{"compound": "Nb7Fe8Si7B", "space_group": "P-31m", "method": "ML-r2SCAN+rVV10", "estimated E_gap [eV]": 0.00}
{"compound": "PbBi3O4SeI", "space_group": "Pmn2_1", "system": "(010) surface", "method": "ML-r2SCAN", "E_surf [J m-2]": 0.25}